* a-Al$_{0.5}$Sc$_{0.5}$O$_{0.91}$N$_{0.39}$ on a MoS$_{2}$ monolayer substrate: ML-r2SCAN with hybrid band edges (remark: a learned potential made the glass; this method failed a lab check) electron injection barrier 2.29 eV
* Sr$_{8}$Zn$_{17}$Ag$_{15}$Au$_{7}$ intermetallic in #119: ML-r2SCAN formation energy from the elements -0.32 eV per atom
* Hf in P63/mmc, dilute Mn solute: ML-r2SCAN enthalpy of dissolution of the solute from its elemental form 0.42 eV
* bromine in ruthenium at 550 K: ML-r2SCAN intergranular segregation free energy -1.59 eV
* Se$_{0.41}$Ga$_{0.36}$Sb$_{0.23}$ glass: ML-r2SCAN+rVV10 (remark: a learned potential made the glass) Young's modulus E 40.9 GPa
* Ga$_{0.46}$Ta$_{0.37}$Nb$_{0.17}$O$_{2.04}$ glass: ML-r2SCAN (remark: a learned potential made the glass) low-frequency dielectric constant 14.4
* fcc Ag, dilute Pd impurity: ML-r2SCAN enthalpy of dissolution of the solute from its elemental form -0.22 eV
* palladium vanadium sulfide (Pd$_{3}$V$_{2}$S$_{8}$) in #164, point defect Li$_\text{S}$: ML-DD-RSH-CAM (remark: further charges may be stable) acceptor ionization energy (1-/0) 1.74 eV
* CaBeSi$_{2}$Sb$_{4}$ in #82, point defect Sb$_\text{Si}$: ML-r2SCAN+rVV10 with HSE06 band edges (remark: further charges may be stable) E(0/1+) - E$_{VBM}$ 0.60 eV
* Nb(110) bonded to MoO$_{2}$(−101): ML-r2SCAN+rVV10 (remark: this method failed a lab check) interfacial work of separation 3.36 J m⁻²
* Te-Ge-Sb glass (10 at.% Ge and 10 at.% Sb, balance Te): ML-r2SCAN with HSE06's shift (remark: a learned potential made the glass; this method failed a lab check) estimated optical gap E$_{opt}$ from Tauc extrapolation 0.53 eV
* yttrium palladium antimonide (Y$_{4}$Pd$_{15}$Sb) in #123: ML-r2SCAN G 56 GPa
* Te$_{0.57}$Se$_{0.37}$Si$_{0.06}$ glass: ML-r2SCAN+D3 (remark: a learned potential made the glass) estimated electronic gap not counting tail states 1.04 eV
* tantalum gallium silicide (Ta$_{2}$Ga$_{3}$Si) in #69: ML-r2SCAN formation energy from the elements -0.19 eV per atom
* NaMn2AsO6 in R3: ML-r2SCAN+U m$_{e}$* 2.66 m_0
* Al$_{0.67}$Si$_{0.17}$Mg$_{0.16}$O$_{1.51}$ glass: ML-r2SCAN+rVV10 (remark: a learned potential made the glass) density (d) 2.97 g/cm^3